Estimated by a model fitted to DFT

We ran ML-estimated r2SCAN+rVV10 on nickel monoaluminide (111) (Pm3̄m) grown on carbon(0001) (P6₃/mmc) and found that its work of separation is 0.68 J/m².

When MnIr(110) (P4/mmm) grown on lanthanum oxyorthosilicate (100) (P2₁/c) is calculated with ML-estimated r2SCAN+rVV10 (remark: this method failed a lab check: work of separation), the work of separation is 1.31 J/m².

We ran ML-estimated r2SCAN+rVV10 on zirconium trialuminide (001) (I4/mmm) grown on KPrS₂(101̄4) (R3̄m) (remark: this method failed a lab check: work of separation) and found that its work of separation is 0.71 J/m².

When tetrairon nitride (100) (Pm3̄m) grown on potassium hydride (110) (Fm3̄m) is calculated with ML-estimated r2SCAN+rVV10 (remark: this method failed a lab check: work of separation), the work of separation is 1.05 J/m².

When I4/mcm Co2B(110) on Pm-3m RuAl(110) is calculated with ML-estimated r2SCAN+rVV10, the work of separation is 4.37 J/m².

We ran ML-estimated r2SCAN+rVV10 on magnesium(0001) (P6₃/mmc) grown on ZrMo₂(100) (Fd3̄m) and found that its work of separation is 2.41 J/m².

We ran ML-estimated r2SCAN+rVV10 on Sc₃InN(100) (Pm3̄m) grown on Ta₄N₅(100) (I4/m) and found that its work of separation is 3.69 J/m².

We ran ML-estimated r2SCAN+rVV10 on holmium arsenide (100) (Fm3̄m) grown on yttrium fluorosulfide (101̄0) (P6₃/mmc) (remark: this method failed a lab check: work of separation) and found that its work of separation is 0.65 J/m².